Machine-learning estimates, not calculations

- film of tetragonal Nb3B2(100) on monoclinic ZnV2O6(001): estimated r2SCAN+rVV10 (remark: this method failed a lab check: work of separation) work per unit area to separate the interface into two free surfaces 2.3 J/m^2
- film of cubic V3Si(100) on rhombohedral MgCO3(10-14): estimated r2SCAN+rVV10 (remark: this method failed a lab check: work of separation) work per unit area to separate the interface into two free surfaces 1 J/m^2
- film of layered hexagonal MgMoN2(10-10) on rhombohedral Al4C3(0001): estimated r2SCAN+rVV10 work per unit area to separate the interface into two free surfaces 1.7 J/m^2
- Ga(010)–Ti2N(111) interface: estimated r2SCAN+rVV10 (remark: this method has passed no lab check, and failed one on pairs that react) reversible work per unit area to separate the interface into two free surfaces 2.4 J/m^2